# Predictions of a model fitted to DFT for real and hypothetical materials

Q: What does ML-r2SCAN meta-GGA give for RbLiBeTe2 in Cmme, no. 67?
A: The formation enthalpy is -0.9 eV/atom.